Machine-learning estimates, not calculations

Compound & Symmetry & System & Theory & Result \\
\hline
germanium & - & magnesium atom occupying a germanium site next to a vacant germanium site & ML-HSE06 & binding energy of the complex formed via Mg_Ge(-2) + v_Ge(0) + h⁺ → Mg_Ge–v_Ge(-1) 1.68 eV \\
baddeleyite-type HfO2 & - & Li_Hf substitution next to a Sr_Hf substitution & ML-estimated HSE06 & pair binding energy (Li_Hf(-1) + Sr_Hf(-2) → Li_Hf–Sr_Hf(-3)) 0.94 eV \\
α-GaN & - & interstitial N next to Cd at a site normally held by Ga & ML-predicted HSE06 & binding energy (positive if they attract) (between neutral defects) 2.36 eV \\
monoclinic ZrO2 & - & interstitial Li next to interstitial O & ML-predicted HSE06 & neutral-state association energy 2.69 eV \\
zinc-blende GaAs & F-43m & Ta on Ga's site next to interstitial Co & ML-predicted HSE06 & binding energy associated with Ta_Ga(+1) + Co_i(+1) → Ta_Ga–Co_i(+2) -0.17 eV \\
α-quartz SiO2 & - & Zn at a site normally held by Si and one Fe atom in an interstitial position on neighbouring sites & ML-predicted HSE06 & binding energy associated with Zn_Si(0) + Fe_i(+1) → Zn_Si–Fe_i(+1) 3.6 eV \\
MgO & Fm-3m & Ba on Mg's site next to Li on Mg's site & ML-HSE06 & complex binding energy, Ba_Mg(+2) + Li_Mg(0) → Ba_Mg–Li_Mg(+2) 1.08 eV \\
β-Si3N4 & P63/m & substitutional Na on the Si site immediately neighbouring interstitial Li & ML-estimated HSE06 & binding energy of the -2 complex 2.71 eV \\
4H-SiC & - & Be on C's site next to interstitial O & ML-HSE06 & Fermi-level-dependent binding energy at mid-gap 1.93 eV \\
CuAu-type InGaAs2 & - & interstitial fluorine atom paired with an interstitial vanadium atom, compositionally ordered alloy & ML-HSE06 & Eb (positive means attraction) for F_i⁻ + vanadium_i⁺ → (F_i–vanadium_i)⁰ 0.71 eV \\
crystalline InGaZnO4, with Ga and Zn ordered in rows & - & S substituting for O in the first coordination shell of a single O interstitial & surrogate HSE06 & reaction energy gain for S_O(0) + O_i(-2) → S_O–O_i(-2) 0.39 eV \\
wurtzite AlN & P63mc & C_i-H_i pair & surrogate HSE06 & binding energy for all-neutral constituents 3.06 eV \\
argutite (GeO2) & - & Sn at a site normally held by Ge directly beside a single N atom replacing O & surrogate HSE06 & binding energy evaluated at mid-gap -0.12 eV \\
zinc-blende ZnSe & F-43m & Nb_Zn-Sr_Zn complex & ML-estimated HSE06 & defect-pair binding energy for Nb_Zn(0) + Sr_Zn(0) → Nb_Zn–Sr_Zn(0) 0.1 eV \\
HfZrO4 & Pc & nearest-neighbor pair of an extra, interstitial manganese atom and lanthanum on the zirconium site, an ordered alloy & estimated HSE06 & defect-pair binding energy for La_Zr(-1) + Mn_i(+1) → La_Zr–Mn_i(0) 0.47 eV \\
zinc-blende InP & - & complex of a Cd_In substitution and Ga on the P site & surrogate HSE06 & energy gain upon Cd_In(-1) + Ga_P(+2) → Cd_In–Ga_P(+1) 1.16 eV \\